crystal & symmetry & system & functional & remark & result \\
\hline
tetragonal Mo$_5$Si$_3$(110) on a hexagonal Ru(0001) substrate, fit 2 & - & - & ML-r²SCAN+rVV10 & this method failed a lab check & work of separation W$_{sep}$ 5.16 J m-2 \\
Tl$_2$Y & Cmmm, #65 & (20$\bar{1}$) slab & ML-r2SCAN & - & surface energy per unit area 0.76 J m-2 \\
MgTe3(P2O7)2 & P21/c & - & ML-r²SCAN+U & - & average electron effective mass 3.5 m₀ \\
As$_4$CdZn & Cc, #9 & (010) slab, from the bulk band edges & ML-r2SCAN & - & E$_{vac}$ − E$_{VBM}$ 5.00 eV \\
Se$_3$TeZn$_4$ & P$\bar{4}$3m, #215 & Al dopant on a Zn site & ML-HSE06 & further charges may be stable & ε(+1/0) − E$_v$ 2.11 eV \\
Bi$_2$Rh & I4/mmm, #139 & (001) slab & ML-r²SCAN+rVV10 & - & surface energy per unit area 0.29 J m-2 \\
HgScY & P$\bar{6}$2m, #189 & - & ML-r2SCAN & - & ΔE$_f$ -0.47 eV/atom \\
Al$_2$OTe$_2$ & Cmc2$_1$, #36 & carriers: electrons & ML-HSE06 with spin-orbit coupling where it matters, over all directions & - & average electron effective mass 0.37 m₀ \\
TiCr$_2$ on ZnO(10$\bar{1}$0) & - & - & ML-r²SCAN with HSE06 band edges & this method failed a lab check & electron Schottky barrier -0.13 eV \\
AgGaMgSe$_3$ & Cm, #8 & Ge dopant on a Mg site & ML-r²SCAN+rVV10 with HSE06 band edges & further charges may be stable & ε(+1/0) − E$_v$ 0.61 eV \\
a-Co–Nb–Fe–B (28 at.% Co, 18 at.% Nb, 8 at.% Fe and 46 at.% B) & - & - & ML-r2SCAN & a learned potential made the glass; the modulus is about 15% above a fully relaxed glass's & elastic modulus (E) 240 GPa \\
In$_4$Pt$_{15}$Sr$_4$Ti$_6$ & F$\bar{4}$3m, #216 & neutral Ti vacancy, Ti-rich regime & ML-r2SCAN & - & formation energy 1.75 eV \\